* Ta2Te in bilayer form: ML-r2SCAN+rVV10 (remark: this method failed a lab check) ideal work of separation 0.524 J/m²
* Mg2Al2S5 in bilayer form: ML-r2SCAN+rVV10 (remark: this method failed a lab check) ideal work of separation 0.246 J/m²
* CdI2O4 in bilayer form: ML-r2SCAN+rVV10 (remark: this method failed a lab check) ideal work of separation 0.646 J/m²
* bilayer TeCrS4: ML-r2SCAN+rVV10 (remark: this method failed a lab check) ideal work of separation 0.318 J/m²
* AlS in bilayer form: ML-r2SCAN+rVV10 (remark: this method failed a lab check) ideal work of separation 0.225 J/m²
* NaTa2S4 in bilayer form: ML-r2SCAN+rVV10 (remark: this method failed a lab check) ideal work of separation 0.377 J/m²
* WAlCl5 in bilayer form: ML-r2SCAN+rVV10 (remark: this method failed a lab check) ideal work of separation 0.188 J/m²
* bilayer Ni2PTe2: ML-r2SCAN+rVV10 (remark: this method failed a lab check) ideal work of separation 0.361 J/m²
* CrAgP2S6 in bilayer form: ML-r2SCAN+rVV10 (remark: this method failed a lab check) ideal work of separation 0.252 J/m²
* PtBr2 in bilayer form: ML-r2SCAN+rVV10 (remark: this method failed a lab check) ideal work of separation 0.270 J/m²
* Nb3Cl8 in bilayer form: ML-r2SCAN+rVV10 (remark: this method failed a lab check) ideal work of separation 0.232 J/m²
* Bi3Te4 in bilayer form: ML-r2SCAN+rVV10 (remark: this method failed a lab check) ideal work of separation 0.332 J/m²
* bilayer LuOCl: ML-r2SCAN+rVV10 (remark: this method failed a lab check) ideal work of separation 0.295 J/m²
* P2Te2Se in bilayer form: ML-r2SCAN+rVV10 (remark: this method failed a lab check) ideal work of separation 0.330 J/m²
* bilayer Mn2BiTe2: ML-r2SCAN+rVV10 (remark: this method failed a lab check) ideal work of separation 0.408 J/m²
* Nb2CuSe4 in bilayer form: ML-r2SCAN+rVV10 (remark: this method failed a lab check) ideal work of separation 0.402 J/m²
* ZrNbTe4 in bilayer form: ML-r2SCAN+rVV10 (remark: this method failed a lab check) ideal work of separation 0.364 J/m²
* WCd2Se4 in bilayer form: ML-r2SCAN+rVV10 (remark: this method failed a lab check) ideal work of separation 0.325 J/m²
* VLiP2Se6 in bilayer form: ML-r2SCAN+rVV10 (remark: this method failed a lab check) ideal work of separation 0.249 J/m²
* bilayer Na2Hf(OH)6: ML-r2SCAN+rVV10 (remark: this method failed a lab check) ideal work of separation 0.456 J/m²
* bilayer Ta2AlTe6: ML-r2SCAN+rVV10 (remark: this method failed a lab check) ideal work of separation 0.332 J/m²
* Au2Se3O10 in bilayer form: ML-r2SCAN+rVV10 (remark: this method failed a lab check) ideal work of separation 0.396 J/m²
* bilayer LiBiO2: ML-r2SCAN+rVV10 (remark: this method failed a lab check) ideal work of separation 0.352 J/m²
* bilayer Na3TeO3(OH): ML-r2SCAN+rVV10 (remark: this method failed a lab check) ideal work of separation 0.332 J/m²
* Al2Si4O11 in bilayer form: ML-r2SCAN+rVV10 (remark: this method failed a lab check) ideal work of separation 0.239 J/m²
* NbTe2Br2 in bilayer form: ML-r2SCAN+rVV10 (remark: this method failed a lab check) ideal work of separation 0.239 J/m²
* BaCl2 in bilayer form: ML-r2SCAN+rVV10 (remark: this method failed a lab check) ideal work of separation 0.287 J/m²
* As2S3 in bilayer form: ML-r2SCAN+rVV10 (remark: this method failed a lab check) ideal work of separation 0.261 J/m²
* PtS in bilayer form: ML-r2SCAN+rVV10 (remark: this method failed a lab check) ideal work of separation 0.544 J/m²
* ZrTeSe in bilayer form: ML-r2SCAN+rVV10 (remark: this method failed a lab check) ideal work of separation 0.295 J/m²
* Nb3IrS8 in bilayer form: ML-r2SCAN+rVV10 (remark: this method failed a lab check) ideal work of separation 0.354 J/m²
* bilayer PbAs2Se4: ML-r2SCAN+rVV10 (remark: this method failed a lab check) ideal work of separation 0.323 J/m²